Predictions of a model fitted to DFT for real and hypothetical materials (not calculations):

Compound & Symmetry & System & Theory & Ionization potential [eV] \\
\hline
CaTi2F10 & C2 & (10-1) surface, from the bulk band edges & ML-hybrid DFT (HSE06) & 11.5 \\
Ca12Fe2Si9As18 & P-1 & (001) surface, from the bulk band edges & ML-hybrid DFT (HSE06) & 4.9 \\
NaAgAl2Se4 & I-4 & (101) surface, from the bulk band edges & ML-DFT (r2SCAN) & 5.6 \\
(0001)-oriented MgSb2I2 surface & P-3m1, trigonal & from the bulk band edges & ML-hybrid DFT (HSE06) & 5.0 \\
Ga2(CN2)3 & R-3c & (10-11) surface, from the bulk band edges & ML-DFT (r2SCAN) & 7.5 \\
Ni2GeO4 & I4/mmm & (001) surface, from the bulk band edges & ML-hybrid DFT (HSE06) & 6.9 \\
(20-1)-oriented Al3SrO8 surface & C2/m, monoclinic & from the bulk band edges & ML-hybrid DFT (HSE06) & 7.5 \\
(010)-oriented Ga2SrSe4 surface & Cccm, orthorhombic & from the bulk band edges & ML-r²SCAN+rVV10 & 4.4 \\